Machine-learning estimates for materials that may not exist:

| Formula | Space group | System | Theory | Remark | Result |
|---|---|---|---|---|---|
| AgAs₂O₆ | C2/m | - | ML-PBEsol+U | - | static εr 15.5 |
| Bi₃La₁₀S₃ | P6̄2m | - | ML-r2SCAN+rVV10 | - | ωp 2.10 eV |
| Ac₂Br₂ClN | Ibam | - | ML-r2SCAN+rVV10 | without LO-TO splitting | maximum zone-center phonon frequency (no LO-TO splitting) 515 1/cm |
| AsNiZn | F4̄3m | (2 1 0)-oriented surface | an ML model of the study of adsorption in HSE06+D4 (starting from r2SCAN's structures) | - | H adsorption energy (HSE06+D4) -0.41 eV |
| CrNb₆O₄ | I4mm | - | ML-r²SCAN | - | modulus of rigidity 102 GPa |
| Ca₄Li₃Pt₂ | P3 | - | ML-r²SCAN | - | bulk modulus B0 32.3 GPa |
| Zn6In2NF | Cmmm | - | ML-r2SCAN+rVV10 | - | E_form -0.30 eV per atom |
| amorphous B₂O₃–MgO–HfO₂–TiO₂ (25 mol% B₂O₃, 41.2 mol% MgO, 27.5 mol% HfO₂, 6.2 mol% TiO₂) | - | - | ML-r²SCAN | a learned potential made the glass | total dielectric constant (electronic + ionic) 10.0 |
| Nb₄TiW₂Zn | P4mm | (0 0 1)-oriented surface | ML-r²SCAN | - | surface energy 1.79 J m⁻² |
| AgSr2HO3 | Immm | (103) surface, from the bulk band edges | ML-HSE | - | valence band maximum below the vacuum level 4.43 eV |
| amorphous SiO₂/HfO₂ stack with a layer of yttrium oxide | - | - | ML-r²SCAN | a learned potential made the glass; this method failed a lab check; the HfO2 is largely crystalline | change in threshold voltage -0.389 V |
| BaGa3Si | P4/mmm | - | ML-r²SCAN | - | modulus of rigidity 29.8 GPa |
| amorphous Al₂O₃–MgO–SiO₂ (47.1 mol% Al₂O₃, 39.7 mol% MgO, 13.2 mol% SiO₂) | - | - | ML-r2SCAN+rVV10 | a learned potential made the glass | Young's modulus 134 GPa |
| two-layer PdPS | - | - | ML-r2SCAN+rVV10 | this method failed a lab check | energy per unit area required to separate the layers 0.440 J m⁻² |
| Mo₅Si₃ contact to β-Ga₂O₃(100) | - | - | ML-r2SCAN with HSE06 band edges | this method failed a lab check | Schottky barrier to the conduction band 0.37 eV |
| O₃TeTl₂ | Pban | - | ML-r2SCAN+rVV10 | - | estimated electronic band gap 2.30 eV |
| amorphous As₄₄Te₅₆ (at.%) | - | - | ML-r2SCAN with HSE06's shift | a learned potential made the glass; this method failed a lab check | estimated Tauc optical gap 0.68 eV |
| N₄NbSc₅ | Pmmm | - | ML-r²SCAN | - | bulk modulus B0 164 GPa |
| O₆Sr₃W | R3̄ | Oᵢ, in the growth limit that most favours this defect | ML-r2SCAN with HSE06 band edges | further charges may be stable | formation energy for EF in the middle of the band gap 1.81 eV |
| Ca₂O₄Pd | Pbam | La(Ca) | ML-DD-RSH-CAM | further charges may be stable | trap level Et − Ev (+1/0) 2.19 eV |
| B₂BeCo₂Sc | P6/mmm | - | ML-r²SCAN | - | modulus of rigidity 127 GPa |
| hexagonal Ti(101̄0) on an orthorhombic InI(010) substrate | - | - | ML-r2SCAN+rVV10 | this method failed a lab check | work per unit area to separate the interface into two free surfaces 1.77 J m⁻² |
| crystalline Au3Pt on amorphous HfO2 | - | - | ML-r²SCAN | a learned potential made the glass; this method failed a lab check | effective work function (EWF) 5.26 eV |
| AsInO₅Pb | C2/c | (0 1 0)-oriented surface | ML-r²SCAN | - | valence band maximum below the vacuum level 6.79 eV |
| Fe4GeSi | P4/nmm | - | ML-r²SCAN | without LO-TO splitting | maximum zone-center phonon frequency (no LO-TO splitting) 382 1/cm |
| In₀.₈₇₅Al₀.₁₂₅As₀.₁₂₅P₀.₈₇₅/InₓAl₁₋ₓAs (x = 0.0625) heterojunction (substrate: InP(001)) | - | - | ML-HSE06 with spin–orbit coupling | this method failed a lab check | ΔEc (second layer relative to the first layer) 0.28 eV |
| RbSSe₄SiTl | I4̄2m | - | ML-r2SCAN+rVV10 | - | bulk modulus B0 21.6 GPa |
| AlₓGa₁₋ₓAs (x = 0.1875)/Zn₀.₅₆₂₅Cd₀.₄₃₇₅S₀.₆₈₇₅Se₀.₃₁₂₅ heterojunction (substrate: Si(110)) | - | - | ML-HSE06 with spin–orbit coupling | this method failed a lab check | ΔEv (first layer relative to the second layer) 1.24 eV |
| Al₅SiY₂ | Amm2 | - | ML-GGA-PBEsol | - | ρ(300 K) 19.1 uOhm cm |
| HfO₂/largely disordered LaZr interface, interfacial oxygen 4.5 nm⁻² | - | - | ML-r²SCAN | a learned potential made the glass; this method failed a lab check | effective work function (EWF) 3.31 eV |
| ZnO/InₓGa₁₋ₓN (x = 0.1875) heterojunction (substrate: Al₀.₄₃₇₅Ga₀.₅₆₂₅N(101̄0)) | - | - | ML-HSE06 with spin–orbit coupling | this method failed a lab check | ΔEc (second layer relative to the first layer) -0.14 eV |
| Ga₂Na₂S₃ | C2/m | (1 3 1)-oriented surface | ML-r2SCAN+rVV10 | - | valence band maximum below the vacuum level 4.94 eV |